# Neural-network predictions for materials that may not exist (not calculations)

- Pd (Fm-3m, #225), dilute limit of Al doping: ML-r2SCAN heat of solution from its element -2.68 eV
- VPt2S4 (C2/m), (112) surface: ML-r2SCAN work function 5.41 eV
- a-ZrO2/largely disordered Hf3Ru interface: ML-r2SCAN (remark: a learned potential made the glass; this method failed a lab check) effective work function 3.61 eV
- Hf3C2Cl2(10-17) slab (R-3m, #166): ML-r2SCAN surface energy 0.54 J/m²
- amorphous Si70H18Y12 oxide: ML-r2SCAN with HSE06's shift (remark: a learned potential made the glass; this method failed a lab check) estimated Tauc gap 6.74 eV
- amorphous In77Si16Ge7 oxide: ML-r2SCAN (remark: a learned potential made the glass) static dielectric constant 13.7
- ML zirconium disulfide in contact with vanadium(110): ML-r2SCAN+rVV10 unrelaxed work of separation 3.41 J/m²
- Zr8N3O4F3 (C2/c), (31-1) surface: ML-r2SCAN work function 2.64 eV
- Sc3MgMn (Cmcm, #63): ML-r2SCAN estimated band gap 0.00 eV
- ScIn3F6 (I4/m, #87): ML-HSE06 electronic permittivity 3.80
- Fm-3m vanadium nitride (100) on top of R-3m CuRhO2(01-12): ML-r2SCAN+rVV10 with HSE06 band edges (remark: this method failed a lab check) electron barrier 0.99 eV
- HoBN2 (R-3c, #167): ML-HSE06 (remark: 4f levels left out) estimated band gap 3.83 eV
- Co24F5 (I-43m): ML-r2SCAN estimated band gap 0.00 eV
- MnZr2O6 (C2/m, #12), at 300 K: ML-r2SCAN+U isotopically pure lattice thermal conductivity 10.9 W/(m K)
- amorphous Si60Ti40 oxynitride with 33% N: ML-r2SCAN (remark: a learned potential made the glass) estimated gap with tail states 1.96 eV
- KTaSb2O6 (P-3m1, #164), Sb-on-Ta antisite, in the growth that favours it most: ML-r2SCAN with HSE06 band edges (remark: further charges may be stable) formation energy with Fermi level in mid gap 0.24 eV
- TiN(001) on Nb2O5(110) (B-type pentoxide structure): ML-r2SCAN+rVV10 (remark: this method failed a lab check) work of separation 1.36 J/m²
- junction between Zn0.5Cd0.5S0.375Se0.625 and In0.0625Al0.9375As0.1875P0.8125, strained to GaAs (001): ML-HSE06+SOC (remark: this method failed a lab check) electron barrier from the first layer into the second 0.25 eV
- Mg4SbNTe (Cmcm, #63), at 300 K: ML-r2SCAN+rVV10 isotopically pure lattice thermal conductivity 4.5 W/(m K)
- TiAl(101) on PbF2(111) (fluorite structure): ML-r2SCAN+rVV10 with HSE06 band edges electron barrier 1.94 eV
- YHf15Ti16Al16 (P-3m1, #164): ML-r2SCAN estimated band gap 0.00 eV
- Pm-3m VRh3(111) on top of R-3m RbLaS2(10-14): ML-r2SCAN+rVV10 with HSE06 band edges (remark: this method failed a lab check) electron barrier 0.74 eV
- Hf2AuIn (Pmmn): ML-r2SCAN plasma frequency 3.75 eV
- LaCrS4 (C2/c, #15), S vacancy migration, ion charge: -2, path: the easiest: ML-r2SCAN+U on a learned potential's paths migration barrier 0.57 eV